1. NbMg$_{2}$N$_{3}$ [P2$_{1}$/c], (112)-oriented surface: ML-r²SCAN E$_{vac}$ − E$_{VBM}$ 4.71 eV
2. elemental tin [I4$_{1}$/amd], dilute Ag impurity: ML-r²SCAN solution enthalpy referenced to the pure solute element 0.42 eV
3. Zn(0001)/β-YF3-type YF$_{3}$(001) stack: ML-r2SCAN+rVV10 with HSE06 band edges n-type Schottky barrier 4.16 eV
4. WCs$_{3}$F$_{7}$ [P4/mbm]: ML-r2SCAN+U m$_{h}$* 23.7 m_0
5. amorphous Fe-B-Hf (41 at.% B and 6 at.% Hf, balance Fe): ML-r²SCAN (remark: a learned potential made the glass) energy of formation from the elements -0.09 eV/atom
6. SiO$_{2}$ with a V$_{3}$Os overlayer: ML-r²SCAN (remark: a learned potential made the glass; this method failed a lab check) WF_eff 4.03 eV
7. RhMoTa$_{2}$ [P4/mmm], (101)-oriented surface: ML-r²SCAN work function Φ 4.03 eV
8. Ca3Sc3Al3O17 [R-3c]: ML-r²SCAN predicted VBM–CBM gap 3.18 eV